KYHP3O10 (space group P-1, #2); ML-r²SCAN; conduction-band effective mass: 0.6 m0
1L-ZrS3 on a Mo(100) electrode; ML-r2SCAN+rVV10 with HSE06 band edges (remark: this method failed a lab check); Schottky barrier to the conduction band: 0.0 eV
hexagonal Mg(0001)/rhombohedral Al2O3(0001) interface; ML-r2SCAN+rVV10 (remark: this method failed a lab check); separation work: 1.1 J/m^2
Ag2CdSnSe2S2 (space group C2, #5), point defect Pb_Sn; an ML model of the study of a defect (r2SCAN+rVV10, against HSE06's band edges) (remark: further charges may be stable); E_f(defect) at EF = (EV + EC)/2 for the most favorable chemical potentials: 0.6 eV
CoAuF6 (cobalt gold fluoride) (space group P-1, #2); ML-r2SCAN+U+rVV10 and HSE06; total (electronic + ionic) dielectric constant: 5.7
Cs9Na3CuH20Pt3 (space group P4/mbm); ML-r²SCAN; ΔEf: -0.4 eV per atom
YTa2Pd9 intermetallic (space group P4/mmm, #123); ML-r²SCAN; resistivity ρ at 300 K: 31 uOhm cm
GaAs1−xPx (x = 0.25)/In0.25Al0.25Ga0.5As0.25Sb0.75 heterostructure, (001) orientation, at the in-plane lattice constant of GaAs; ML-HSE06 + SOC (remark: this method failed a lab check); Ev(first layer) - Ev(second layer): -1.0 eV
HoRuSi (holmium ruthenium silicide) (space group Pnma, #62); ML-r²SCAN (remark: 4f levels left out); estimated E_gap: 0.0 eV
ZnCd2Te3 (zinc cadmium telluride) (space group Cc, #9); ML-r2SCAN+rVV10; directionally averaged lattice thermal conductivity κl at 300 K for a monoisotopic composition (Peierls–Boltzmann equation, r2SCAN): 4 W/m·K
Si(111)–LaPt5 interface, with W segregated at the interface; ML-r2SCAN with HSE06 band edges (remark: this method failed a lab check); Schottky barrier to the conduction band: 0.7 eV
SiGe(110)–YIn3 interface; ML-r²SCAN; interfacial energy: 0.6 J/m^2
Cu3Au(111) coating on LaAlO3(10−10); ML-r2SCAN+rVV10 with HSE06 band edges; Schottky barrier to the conduction band: 2.0 eV
MgRu4Sn6 intermetallic (space group I-42m, #121); ML-r²SCAN; αV/3 at 300 K: 9 10⁻⁶/K
Mg2Zn9HgTe12 (magnesium zinc mercury telluride) (space group P21/c, #14); ML-r²SCAN; αV/3 at 300 K: 8 10⁻⁶/K
PbHfxSn1−xO3 (x = 0.25)/NaSbO3 heterostructure, (001) orientation, at the in-plane lattice constant of Y0.5Bi0.5ScO3; an ML model of a dielectric-dependent hybrid + SOC (remark: this method failed a lab check); Ec(second layer) - Ec(first layer): -1.7 eV
amorphous SiO2/HfO2 with an oxide layer of 50% Ge and 50% Rb; ML-r²SCAN (remark: a learned potential made the glass; this method failed a lab check; the HfO2 is largely crystalline); Vt shift: -1.09 V
LiSr2Al(CN2)4(100) slab (space group Pbcn, #60); ML-r²SCAN; ionization potential (IP): 5.5 eV
Y8Sc8Mn3Ge12Pd19 (space group I-42m); ML-r²SCAN; bulk modulus: 116 GPa
Fe4GeAs (space group P-62m); ML-r²SCAN; bulk modulus: 133 GPa
Am3Cu2Al3O12 (space group R-3), (01-15) surface; ML-r²SCAN; E_surf: 1.4 J/m^2
La(111) coating on KBr(110); ML-r2SCAN+rVV10 with HSE06 band edges; Schottky barrier to the conduction band: 1.1 eV
BaSnO3(SeO3) (space group P21/c); ML-r²SCAN; total (electronic + ionic) dielectric constant: 9
FePt3 intermetallic (space group Pm-3m, #221); ML-r²SCAN; αV/3 at 300 K: 10 10⁻⁶/K
Rb2HgSn intermetallic (space group Cmcm, #63); ML-r²SCAN; high-frequency dielectric constant: 10
Al2O3–CaO–Y2O3 glass (69.6 mol% Al2O3, 21.4 mol% CaO, 8.9 mol% Y2O3); ML-r2SCAN with HSE06's shift (remark: a learned potential made the glass; this method failed a lab check); estimated E_Tauc: 5.7 eV
CsScF4 (space group Cmcm); ML-HSE06; estimated E_gap: 8.3 eV
Ba2GaNbO6 (barium gallium niobium oxide) (space group Fm-3m, #225); ML-r²SCAN (remark: without LO-TO splitting); highest-frequency Γ mode without LO–TO splitting: 782 cm⁻¹
SrH2 (space group Pnma); ML-HSE06; high-frequency dielectric constant: 3.7
Ti4Al2Ga2C3N3 (space group P21, #4); ML-r²SCAN; shear modulus: 134 GPa
hexagonal YCuO2(10-10)/cubic Si(110) interface, fit 3; ML-r2SCAN+rVV10 (remark: this method failed a lab check); separation work: 1.5 J/m^2
monolayer MoTe2 on Ti(10-11); ML-r2SCAN+rVV10; Wad (unrelaxed): 1.8 J/m^2